README: all listed values are machine-learned estimates of what the stated method would give and should not be cited as calculations or measurements. Some random noise has been added.

Modelling a film of CoAl (110) on B-terminated aluminium diboride-type ScB2 (0001) with 14.1 boron atoms per square nanometre at the interface (remark: not checked against measurements) with estimated r²SCAN, one finds that the relaxed separation energy per unit area is 3.02 J m⁻².
Estimated r²SCAN work of separation after relaxation for the Ta (110)-on-M′-fergusonite-type YTaO4 (010) interface carrying fluorine at an areal density of 1.9 nm^-2 (remark: not checked against measurements): 1.2 J m⁻².
Estimated r²SCAN predicts the work of separation after relaxation for the Ag (001)/Al-terminated 211 MAX-type Ti2AlN (0001) stack with 2.2e14 sulfur atoms per square centimetre between the layers (remark: not checked against measurements) to be 1.02 J m⁻².
When V (110) on orthorhombic perovskite-type LaInO3 (100) with 7.4 atoms of nitrogen per square nanometre where the two meet (remark: not checked against measurements) is treated with estimated r²SCAN, the relaxed work of separation (cost per unit area of detaching the film, with the impurity on the more favourable face) is 1.5 J m⁻².
Next is a layer of TiN (001) on a substrate of TaN-terminated ε-Fe2N-type Ta2N (-12-11) with an amount of magnesium equivalent to 0.46 ML sandwiched between them (remark: this method has passed no lab check, and failed one on pairs that react), where estimated r²SCAN+rVV10 puts the relaxed separation energy per unit area at about 1.7 J m⁻².
The relaxed work of separation (impurity left on the energetically preferred surface) that estimated r²SCAN+rVV10 assigns to the Pd (111)/rutile-type IrO2 (110) interface with chlorine at an areal density of 11.3 nm^-2 (remark: this method has passed no lab check, and failed one on pairs that react) is about 1.55 J m⁻².
Our estimated r²SCAN estimate of the relaxed separation work (lower of the values for leaving the impurity on the film or on the substrate) for a layer of Pb (111) on a substrate of B-terminated aluminium diboride-type TaB2 (0001) with hydrogen impurities at 4.0e14 cm⁻² sandwiched between them (remark: not checked against measurements) is about 0.44 J m⁻².
For the work of adhesion (energy per area to part the interface into relaxed surfaces, leaving the impurity where the energy is lower) of the W (110)-on-Ta-terminated TaN (0001) (tungsten carbide type) interface carrying 10.3 hydrogen atoms per square nanometre (remark: not checked against measurements), estimated r²SCAN yields 4.5 J m⁻².
Estimated r²SCAN | a film of Ru (0001) on MnP-type IrSi (011) with hydrogen at a coverage of 0.46 ML at the interface (remark: not checked against measurements) | work of separation (relaxed, with the impurity staying on whichever surface gives the lower energy) | 2.5 J m⁻²
With exchange and correlation described by estimated r²SCAN+rVV10, the relaxed separation energy per unit area for the Ru (0001)/B-terminated aluminium diboride-type HfB2 (0001) interface with boron at 6.7 atoms per nm² (remark: this method has passed no lab check, and failed one on pairs that react) is about 4.0 J m⁻².
